Estimates, from a fitted model

compound | ML-estimated Young's modulus [GPa]
Ti0.2Nb0.8C is 500
cadmium germanium nitride is 190
Sc₀.₇Mn₀.₃C is 290
V₂.₀₃Mo₀.₉₇Si is 320
Sn₀.₉₈Ag₀.₀₂O is 64
Ta0.91Pt0.09 is 230
LaP₂C₂ is 80
Ti₀.₆₅Ta₀.₁₁Sm₀.₀₀₉₆V₀.₂₃₀₄C is 460
Cu₃Si₄ is 150
As₁.₇Ni₂Si₁.₃ is 140
Li₁₇Yb₂ is 12
Si₅Ni₄Ca (Pm3̄m) is 180
Ge₂Yb is 90
Ti₅Ir₆Li (Immm) is 260
Mo₀.₄₈Ir₀.₅₂C is 380
Ta₂FeGe is 270
Zr₅Pt₂.₈₅Rh₀.₁₅C₀.₃ is 130
Hf₀.₃Zr₀.₇ is 110
La3Sc2Ge11 is 100
Cl2Cu17 is 110
TbIr4Al is 240
Cu₂Si₄W is 230
Gd3TaO7 is 190
TmP is 160